Approximate values from a learned model for known or invented materials.

According to ML-r²SCAN+rVV10 with HSE06 band edges, a film of Pd(111) (Fm-3m) on SrN₂O₆(110) (Pa-3), coincidence cell 2 (remark: this method failed a lab check) has an electron barrier height of 1.41 eV.
At the ML-r²SCAN+rVV10 with HSE06 band edges level, a film of Au(100) (Fm-3m) on Ba₃SiO₅(112) (I4/mcm) (remark: this method failed a lab check) shows an electron barrier height of 4.39 eV.
At the ML-r²SCAN+rVV10 with HSE06 band edges level, Im-3m Ta(110) on Pnnm PtO2(110) (remark: this method failed a lab check) shows an electron barrier height of 0.86 eV.
At the ML-r²SCAN+rVV10 with HSE06 band edges level, a film of RuAl(100) (Pm-3m) on CaGa₂As₂(10-14) (R-3m) (remark: this method failed a lab check) shows an electron barrier height of 0.64 eV.
At the ML-r²SCAN+rVV10 with HSE06 band edges level, P-6m2 WC(11-20) on P-4m2 AlInP2(100) [zincblende (110)] (remark: this method failed a lab check) shows an electron barrier height of 0.93 eV.
At the ML-r²SCAN+rVV10 with HSE06 band edges level, a film of SrSn(010) (Cmcm) on MgSiN₂(100) (Pna2₁) (remark: this method failed a lab check) shows an electron barrier height of 2.66 eV.
At the ML-r²SCAN+rVV10 with HSE06 band edges level, a film of Os(0001) (P6₃/mmc) on BaCO₃(001) (Pnma) (remark: this method failed a lab check) shows an electron barrier height of 3.27 eV.
At the ML-r²SCAN+rVV10 with HSE06 band edges level, Pm-3m TmMg(111) on Pbcn Rh2S3(100) (remark: this method failed a lab check; 4f levels left out) shows an electron barrier height of 0.40 eV.
According to ML-r²SCAN+rVV10 with HSE06 band edges, Pnma PtSi(100) on P2/c YTaO4(010), fit 2 (remark: this method failed a lab check) has an electron barrier height of 0.92 eV.
According to ML-r²SCAN+rVV10 with HSE06 band edges, P63/mmc Ho(10-11) on Fm-3m CaO(100) (remark: this method failed a lab check; 4f levels left out) has an electron barrier height of 0.67 eV.
At the ML-r²SCAN+rVV10 with HSE06 band edges level, a film of MgAg(100) (Pm-3m) on BaSnF₆(01-12) (R-3) (remark: this method failed a lab check) shows an electron barrier height of 0.51 eV.
At the ML-r²SCAN+rVV10 with HSE06 band edges level, a film of NiSi(001) (Pnma) on CaO₂H₂(0001) (P-3m1) (remark: this method failed a lab check) shows an electron barrier height of 1.96 eV.
According to ML-r²SCAN+rVV10 with HSE06 band edges, a film of TiRu(111) (Pm-3m) on MgNb₂O₆(010) (Pbcn) (remark: this method failed a lab check) has an electron barrier height of 0.88 eV.
At the ML-r²SCAN+rVV10 with HSE06 band edges level, a film of Hf₅Te₄(110) (I4/m) on Cu₂CdSiTe₄(103) (I-42m) (remark: this method failed a lab check) shows an electron barrier height of 0.58 eV.
According to ML-r²SCAN+rVV10 with HSE06 band edges, Pm-3n V3Sb(111) on P63mc ZnO(0001)B, fit 2 (remark: this method failed a lab check) has an electron barrier height of -0.07 eV.
According to ML-r²SCAN+rVV10 with HSE06 band edges, a film of WP₂(010) (Cmc2₁) on SiO₂(101) (P4₁2₁2) (remark: this method failed a lab check) has an electron barrier height of 3.09 eV.
According to ML-r²SCAN+rVV10 with HSE06 band edges, a film of TaO₂(100) (P4₂/mnm) on BiFeO₃(11-20) (R3c) (remark: this method failed a lab check) has an electron barrier height of 0.76 eV.
According to ML-r²SCAN+rVV10 with HSE06 band edges, a film of Ti₂GaN(0001) (P6₃/mmc) on GaSb(100) (F-43m) (remark: this method failed a lab check) has an electron barrier height of 0.57 eV.
According to ML-r²SCAN+rVV10 with HSE06 band edges, a film of PdSi(011) (Pnma) on MgSe(100) (Fm-3m) (remark: this method failed a lab check) has an electron barrier height of 0.76 eV.
According to ML-r²SCAN+rVV10 with HSE06 band edges, a film of NiS(02-21) (R3m) on SiS₂(010) (Ibam) (remark: this method failed a lab check) has an electron barrier height of 1.87 eV.
At the ML-r²SCAN+rVV10 with HSE06 band edges level, P4/mmm CoPt(101) on I4/mmm Ba4As2O(001) (remark: this method failed a lab check) shows an electron barrier height of 0.16 eV.
According to ML-r²SCAN+rVV10 with HSE06 band edges, a film of Yb₃Si₅(10-11) (P-62m) on Ba₂HfS₄(001) (I4/mmm) (remark: this method failed a lab check) has an electron barrier height of -0.56 eV.
According to ML-r²SCAN+rVV10 with HSE06 band edges, a film of Fe₄N(100) (Pm-3m) on BaTiO₃(010) (Amm2) (remark: this method failed a lab check) has an electron barrier height of 0.21 eV.
According to ML-r²SCAN+rVV10 with HSE06 band edges, a film of CrSb(10-11) (P6₃/mmc) on AlAs(110) (F-43m) (remark: this method failed a lab check) has an electron barrier height of 0.95 eV.